Estimates from a network trained on simulations for possibly hypothetical materials

[ML-r2SCAN+D4] Cs2SbBr5(112) surface (space group I4mm): VBM depth below vacuum = 6.01 eV
[ML-r2SCAN meta-GGA] CaI2 (calcium diiodide) (space group Pbcn), (110) face: VBM depth below vacuum = 6.73 eV
[ML-r2SCAN+rVV10] NbTcO6 (niobium technetium oxide) (space group P-42_1m), (001) face: VBM depth below vacuum = 8.25 eV
[ML-r2SCAN meta-GGA] LaAlO3 (lanthanum aluminum oxide) (space group Pnma), (121) face: VBM depth below vacuum = 6.45 eV
[ML-r2SCAN meta-GGA] U2Er2Na2N2O15(401) surface (space group C2/m) (remark: 4f levels left out): VBM depth below vacuum = 6.88 eV
[ML-r2SCAN+rVV10] WMoS4 (space group Amm2), (010) surface: VBM depth below vacuum = 5.62 eV
[ML-r2SCAN+U+rVV10] Y2CuO4 (yttrium copper oxide) (space group I4/mmm), (001) face: VBM depth below vacuum = 6.69 eV
[ML-r2SCAN meta-GGA] ScAlO3 (scandium orthoaluminate) (space group P2_1), (001) face: VBM depth below vacuum = 6.85 eV
[ML-r2SCAN meta-GGA] Er2CBr2 (space group P-3m1), (0001) surface (remark: 4f levels left out): VBM depth below vacuum = 5.77 eV
[ML-r2SCAN+rVV10] Ba6Li2TlBi3TeSe2 (space group C2/m), (110) surface: VBM depth below vacuum = 3.34 eV
[ML-r2SCAN+rVV10] HgW2Te4 (mercury tungsten telluride) (space group R-3m), (0001) face: VBM depth below vacuum = 4.92 eV
[ML-r2SCAN meta-GGA] Ca3NiO4 (calcium nickel oxide) (space group P6_3mc), (10-12) face: VBM depth below vacuum = 3.03 eV
[ML-r2SCAN+U] Ag3CdCrCaF15(10-1) surface (space group P2_1): VBM depth below vacuum = 8.43 eV
[ML-r2SCAN+rVV10] double perovskite barium indium tantalate(311) surface: VBM depth below vacuum = 4.82 eV
[ML-r2SCAN+U+rVV10] MgBF5(11-1) surface (space group C2/c): VBM depth below vacuum = 9.85 eV
[ML-r2SCAN+rVV10] K2PtTe2 (potassium platinum telluride) (space group Immm), (103) face: VBM depth below vacuum = 3.92 eV
[ML-r2SCAN meta-GGA] Ni3In4O9 (space group Cmm2), (110) surface: VBM depth below vacuum = 5.33 eV
[ML-r2SCAN meta-GGA] Cu2Be3Te4 (copper beryllium telluride) (space group P-4m2), (110) face: VBM depth below vacuum = 4.89 eV
[ML-r2SCAN+U] LiNiO (lithium nickel oxide) (space group I4/mmm), (110) face: VBM depth below vacuum = 3.60 eV
[ML-r2SCAN meta-GGA] In4SiS4(111) surface (space group Pa-3): VBM depth below vacuum = 5.87 eV
[ML-r2SCAN+rVV10] CrOBr2F(100) surface (space group P2_1/c): VBM depth below vacuum = 6.91 eV
[ML-r2SCAN meta-GGA] HfMn2Ge4O12(110) surface (space group P4/nbm): VBM depth below vacuum = 5.29 eV
[ML-r2SCAN+rVV10] OsBiTe (osmium bismuth telluride) (space group P2_1/c), (010) face: VBM depth below vacuum = 4.68 eV
[ML-r2SCAN+U] MnWO4 (space group Cmcm), (011) surface: VBM depth below vacuum = 6.61 eV